Values estimated by a neural network for real and hypothetical materials (not calculations)

When a film of Cr<sub>2</sub>AlC (10-10) (P6<sub>3</sub>/mmc) on SrRuO<sub>3</sub> (010) (Pnma) is calculated with ML-r2SCAN+rVV10 (remark: this method failed a lab check), the work of separation is 2.78 J/m².